Surrogate-model predictions

film of Cu(111) [Fm-3m] on Ti2Se(010) [Pnnm] | ML-r2SCAN+rVV10 | work of separation: 2.66 J/m²
film of BaZnOS(010) [Cmcm] on ZnIn2Te4(001) [I-4] | ML-r2SCAN+rVV10 | work of separation: 0.46 J/m²